Q: What does ML-r2SCAN give for NbAlCo30Si7Rh28 in R3?
A: The shear modulus is 86 GPa.

Q: What does ML-r2SCAN with HSE06's shift give for amorphous Bi85Mg15 oxide (remark: a learned potential made the glass; this method failed a lab check)?
A: The predicted Tauc band gap is 3.0 eV.

Q: What does ML-r2SCAN give for a crystalline PdRu/a-SiO2 stack (remark: a learned potential made the glass; this method failed a lab check)?
A: The effective work function (EWF) is 4.8 eV.

Q: What does ML-r2SCAN+rVV10 with HSE06 band edges give for SmRh(111) (Pm-3m) on top of Ag2ZnSiS4(010) (Pc) (remark: this method failed a lab check; 4f levels left out)?
A: The n-type Schottky barrier is 1.0 eV.

Task: estimate the ML-r2SCAN with hybrid band edges result for an a-Nb0.8Ti0.2O2.06N0.23/Ge stack (remark: a learned potential made the glass; this method failed a lab check).
Answer: conduction band discontinuity (barrier for electrons) 0.9 eV

Task: estimate the ML-r2SCAN with HSE06 band edges result for Cr_{C} in acetic acid (C2H4O2) in #33 (remark: further charges may be stable).
Answer: (+/0) donor level above the valence band 2.1 eV

Task: estimate the ML-r2SCAN+U result for Cu2InCrO4 in #164.
Answer: effective mass of electrons 0.6 m0

Q: What does ML-r2SCAN+rVV10 with HSE06 band edges give for the WS2(0001) (P63/mmc)/CuInS2(103) (I-42d) heterointerface?
A: The valence band offset (WS2 relative to CuInS2) is 0.3 eV.

Q: What does ML-r2SCAN+rVV10 give for a Cs2PtCl6(100) (Fm-3m)/CeO2(110) (Fm-3m) junction (remark: this method failed a lab check)?
A: The interface separation energy is 0.3 J m-2.

Q: What does ML-r2SCAN give for Zn2Ga2O5 in P21?
A: The formation energy per atom is -1.9 eV per atom.

Task: estimate the ML-r2SCAN+rVV10 result for a (211)-oriented FeSe surface in #129.
Answer: ionization potential (IP) 5.1 eV

Q: What does ML-r2SCAN+rVV10 give for non-crystalline In2O3-MgO (42.5 mol% MgO, balance In2O3) (remark: a learned potential made the glass)?
A: The Young modulus is 113 GPa.

Q: What does ML-HSE06 with spin–orbit coupling give for the MgSTe (18.75% Te)–InAlP (81.25% In) heterointerface grown on InP(110) (remark: this method failed a lab check)?
A: The valence band offset (MgS0.8125Te0.1875 relative to In0.8125Al0.1875P) is -0.9 eV.

Q: What does ML-r2SCAN give for Nd5Ge3C in #63?
A: The formation energy per atom is -0.7 eV per atom.

Task: estimate the ML-r2SCAN result for Sr2AuP in #160.
Answer: K0 34 GPa

Q: What does ML-r2SCAN+rVV10 give for non-crystalline S44Ge30Ag26 (remark: a learned potential made the glass)?
A: The gravimetric density is 5.0 g/cc.

Task: estimate the ML-r2SCAN+rVV10 result for a NbP(001) (I41md)/CdO(100) (Fm-3m) junction (remark: this method failed a lab check).
Answer: interface separation energy 3.0 J m-2

Task: estimate the ML-DD-RSH-CAM result for V_{O} in HfOSe in #129 (remark: further charges may be stable).
Answer: (+/0) donor level above the valence band 1.2 eV

Task: estimate the ML-r2SCAN+rVV10 with HSE06 band edges result for P4/mmm BaNb7O9(001) on Fm-3m LiCl(100), fit 2 (remark: this method failed a lab check).
Answer: n-type Schottky barrier 3.7 eV

Task: estimate the ML-r2SCAN+rVV10 with HSE06 band edges result for HfH2(101) (I4/mmm) on top of Mg4Ta2O9(0001) (P-3c1) (remark: this method failed a lab check).
Answer: n-type Schottky barrier 1.6 eV

Q: What does ML-r2SCAN+rVV10 give for monolayer ZrSe3/Td-MoTe2?
A: The unrelaxed work of adhesion is 0.3 J m-2.

Q: What does ML-r2SCAN give for Mn in hcp Co at 900 K?
A: The grain boundary segregation free energy is -0.2 eV.

Q: What does ML-r2SCAN give for Sc6ZnBi2 in #44?
A: The formation energy per atom is -0.5 eV per atom.

Task: estimate the ML-HSE06 result for Mg2Si2AsP3 in #5.
Answer: predicted energy gap 1.9 eV

Q: What does ML-r2SCAN+U+rVV10 give for Cs6V3CoBr20 in #139?
A: The effective mass of electrons is 5 m0.

Task: estimate the ML-r2SCAN+rVV10 result for a (10-2)-oriented ordered Al0.75Ga0.25S surface in #6.
Answer: surface energy per unit area 0.5 J m-2

Q: What does ML-r2SCAN+rVV10 give for monolayer α-In2Se3 (tetrahedral In down)/1T-TaS2?
A: The unrelaxed work of adhesion is 0.2 J m-2.

Task: estimate the ML-r2SCAN+rVV10 result for a ScPd3(100) (Pm-3m)/PdHg(111) (P4/mmm) junction (remark: this method failed a lab check).
Answer: interface separation energy 2.9 J m-2

Task: estimate the ML-r2SCAN result for Rb4Sc4BeCd3S12 in Cmcm.
Answer: average linear thermal expansivity at room temperature 16 ppm/°C

Q: What does ML-r2SCAN+rVV10 give for RbNdTe2 in #5?
A: The K0 is 28 GPa.

Task: estimate the ML-DD-RSH-CAM result for Nb_{W} in WSe2 in #160 (remark: further charges may be stable).
Answer: (0/−) acceptor level above the valence band 0.1 eV

Q: What does ML-r2SCAN give for the amorphous SiO2/HfO2 interface modified by an oxide layer of 50 at.% Sc and 50 at.% P on a cation basis (remark: a learned potential made the glass; this method failed a lab check; the HfO2 is largely crystalline)?
A: The ΔVt is -0.27 V.